ML-DFT-r2SCAN gives amorphous Si0.73Sr0.13Mg0.08Al0.06O1.22N0.36 (remark: a learned potential made the glass) an estimated band gap including tail states of 3.63 eV.